Compound & Method & Remark & Dielectric constant κ (static) \\
\hline
a-Ta$_{0.5}$La$_{0.33}$Hf$_{0.11}$Al$_{0.06}$O$_{2.055}$ & ML-r2SCAN meta-GGA & a learned potential made the glass & 19.8 \\
a-BSiO$_{x}$N$_{y}$ (B:Si = 56:44, O:N = 68:32) & ML-r2SCAN meta-GGA & a learned potential made the glass & 4.34 \\
a-Hf$_{0.63}$Sc$_{0.37}$O$_{1.815}$ & ML-r2SCAN meta-GGA & a learned potential made the glass & 19.8 \\
a-Ta$_{0.68}$Nb$_{0.2}$Ba$_{0.12}$O$_{2.32}$ & ML-r2SCAN meta-GGA & a learned potential made the glass & 19.2 \\